Be8SiI3N3 [R-3m], silicon–iodine anti-site defect pair, charge: 0 by ML-r²SCAN+rVV10 → swap energy ΔE_swap for two nearby atoms 2.13 eV
Ba12Mn2Te3As3S4N7 [P1], arsenic–tellurium anti-site defect pair, charge: 0 by ML-r²SCAN+rVV10 → swap energy ΔE_swap for two nearby atoms 0.82 eV
sodium chromium manganese sulfide (Na2Cr2MnS6) [P-31m], chromium–manganese anti-site defect pair, charge: 0 by ML-DFT (r2SCAN) → swap energy ΔE_swap for two nearby atoms 0.27 eV
Cs2RbAuI6 [I4/mmm], Rb and Au on each other's sites, charge: 0 by ML-r²SCAN+rVV10 → swap energy ΔE_swap for two nearby atoms 1.68 eV
Mg-Ni-Cu compound MgNi4Cu [F-43m], copper–magnesium anti-site defect pair, charge: 0 by ML-DFT (r2SCAN) → swap energy ΔE_swap for two nearby atoms 0.10 eV
beryllium cadmium telluride (BeCdTe2) [P-4m2], cadmium–beryllium anti-site defect pair, charge: 0 by ML-r²SCAN+rVV10 → swap energy ΔE_swap for two nearby atoms -0.11 eV
barium tin oxide (Ba2SnO4) [Pbca], tin–barium anti-site defect pair, charge: 0 by ML-DFT (r2SCAN) → swap energy ΔE_swap for two nearby atoms 4.50 eV
barium titanium oxide (Ba2TiO4) [Pnma], barium–titanium anti-site defect pair, charge: 0 by ML-DFT (r2SCAN) → swap energy ΔE_swap for two nearby atoms 5.00 eV
platinum aluminum phosphide (Pt5AlP) [P4/mmm], aluminum–platinum anti-site defect pair, charge: 0 by ML-DFT (r2SCAN) → swap energy ΔE_swap for two nearby atoms 2.44 eV
ZnAlAsTe [R3m], Al and Zn on each other's sites, charge: 0 by ML-DFT (r2SCAN) → swap energy ΔE_swap for two nearby atoms 0.27 eV
NaCd2AlS4 [Pmn21], Na and Cd on each other's sites, charge: 0 by ML-DFT (r2SCAN) → swap energy ΔE_swap for two nearby atoms 0.56 eV
WAs [Cmcm], As and W on each other's sites, charge: 0 by ML-DFT (r2SCAN) → swap energy ΔE_swap for two nearby atoms 3.90 eV